Machine-learning estimates, not calculations

According to ML-predicted HSE06, the Be_i-Ni_i associate in anatase titanium dioxide has a binding energy (positive if they attract) (Fermi level at the conduction band's bottom) of 0.11 eV. At the ML-HSE06 level, the Nb_Hf-H_i associate in ferroelectric orthorhombic hafnium oxide shows a binding energy (positive if they attract) (Nb_Hf(-1) + H_i(-1) → Nb_Hf–H_i(-2)) of 0.19 eV. According to ML-predicted HSE06, the La_Ga-Li_i associate in monoclinic gallium oxide has a binding energy (positive if they attract) (La_Ga(0) + Li_i(+1) → La_Ga–Li_i(+1)) of 0.14 eV. According to ML-predicted HSE06, the Ag_Si-Ge_Si associate in alpha-quartz silica (P3_221, no. 154) has a binding energy (positive if they attract) (Ag_Si(0) + Ge_Si(0) → Ag_Si–Ge_Si(0)) of 0.28 eV. According to surrogate HSE06, Y on Ga's site next to a vacancy of In in InGaZnO4 (P2/m) (an ordered alloy) has a binding energy (positive if they attract) (Fermi level at the conduction band's bottom) of 0.29 eV. According to estimated HSE06, Ga on Hf's site next to interstitial Na in HfZrO4 (Pc) (an ordered alloy) has a binding energy (positive if they attract) (between neutral defects) of 5.21 eV. At the ML-estimated HSE06 level, the Ti_Si-Co_i associate in 4H-silicon carbide (P6_3mc, no. 186) shows a binding energy (positive if they attract) (Ti_Si(-1) + Co_i(0) → Ti_Si–Co_i(-1)) of 1.07 eV. At the ML-estimated HSE06 level, the Ta_Zn-Be_i associate in wurtzite zinc oxide shows a binding energy (positive if they attract) (Ta_Zn(+2) + Be_i(+2) → Ta_Zn–Be_i(+4)) of -1.76 eV. At the ML-estimated HSE06 level, the Lu_Zr-Nb_Zr associate in m-zirconia shows a binding energy (positive if they attract) (between neutral defects) of 3.57 eV. At the ML-predicted HSE06 level, the Hf_Mo-Zr_Mo associate in 2H-molybdenum disulfide (P6_3/mmc, no. 194) shows a binding energy (positive if they attract) (Hf_Mo(0) + Zr_Mo(-2) → Hf_Mo–Zr_Mo(-2)) of 0.11 eV. At the ML-HSE06 level, the C_i-Li_i associate in cubic diamond (carbon) shows a binding energy (positive if they attract) (Fermi level at mid-gap) of 2.63 eV. According to surrogate HSE06, Al on Ga's site next to Cl on As's site in zinc-blende GaAs (F-43m) has a binding energy (positive if they attract) (Al_Ga(0) + Cl_As(+2) → Al_Ga–Cl_As(+2)) of 0.16 eV. According to surrogate HSE06, the Fe_In-Sr_In associate in bixbyite indium oxide has a binding energy (positive if they attract) (Fe_In(+1) + Sr_In(0) → Fe_In–Sr_In(+1)) of 0.62 eV. At the ML-predicted HSE06 level, Fe on Ga's site next to Hf on Ga's site in wurtzite GaN (P63mc) shows a binding energy (positive if they attract) (Fermi level at the conduction band's bottom) of 0.7 eV. At the estimated HSE06 level, the B_Al-Sn_Al associate in wurtzite aluminum nitride shows a binding energy (positive if they attract) (between neutral defects) of 0.48 eV. According to surrogate HSE06, the B_Si-Ga_Si associate in diamond cubic silicon (Fd-3m, no. 227) has a binding energy (positive if they attract) (between neutral defects) of 0.2 eV. According to surrogate HSE06, the S_Ge-Te_Ge associate in diamond-cubic germanium (Fd-3m, no. 227) has a binding energy (positive if they attract) (Fermi level at mid-gap) of 1.39 eV. According to ML-estimated HSE06, the Ca_Al-N_i associate in θ-alumina (C2/m, no. 12) has a binding energy (positive if they attract) (Fermi level at the valence band's top) of 0.51 eV. At the ML-estimated HSE06 level, the Ba_Si-V_Ge associate in zinc-blende Si0.5Ge0.5 (atomically ordered alloy) shows a binding energy (positive if they attract) (Ba_Si(0) + v_Ge(-1) → Ba_Si–v_Ge(-1)) of 3.24 eV. According to ML-estimated HSE06, Sn on Ca's site next to a vacancy of F in CaF2 (Fm-3m) has a binding energy (positive if they attract) (Sn_Ca(+2) + v_F(+1) → Sn_Ca–v_F(+3)) of -0.73 eV. According to ML-predicted HSE06, the P_Si-S_O associate in hafnium silicate (I4_1/amd, no. 141) has a binding energy (positive if they attract) (between neutral defects) of 1.09 eV.